Compound & Symmetry & Method & Theoretical maximum power conversion efficiency of a 0.5 μm thick solar cell from direct absorption [%] \\
\hline
monoclinic thallium mercury titanium sulfide Tl$_{2}$Hg$_{2}$TiS$_{4}$ & C2/m & ML-r2SCAN shifted to the HSE06 gap & 18.5 \\
Li3LuSb2 & P-3m1 & ML-r2SCAN shifted to the HSE06 gap & 0.0 \\
monoclinic Br4 Ce1 Cl2 Rb2 & C2/m & ML-r2SCAN+rVV10 shifted to the HSE06 gap & 5.1 \\
ZnLaCuTeS2 & Cmcm & ML-r2SCAN+rVV10 shifted to the HSE06 gap & 14.9 \\
rhombohedral In1 La1 O12 S3 W2 & R3m & ML-r2SCAN shifted to the HSE06 gap & 0.9 \\
C5H8BF3N2 & P21/m & ML-r2SCAN+rVV10 shifted to the HSE06 gap & 0.0 \\
Na2ZnSe2 & Ibam & ML-r2SCAN+rVV10 shifted to the HSE06 gap & 4.8 \\
cubic lithium magnesium yttrium selenide Li$_{3}$MgYSe$_{4}$ & P$\bar{4}$3m & ML-r2SCAN shifted to the HSE06 gap & 0.2 \\